Surrogate-model predictions for possibly hypothetical materials

an ML model of a learned potential run on non-crystalline Se-As-Si (40 at.% As and 15 at.% Si, balance Se) finished: volumetric mass density = 3.76 g/cm³
an ML model of a learned potential run on amorphous Si24Se63S13 finished: volumetric mass density = 3.04 g/cm³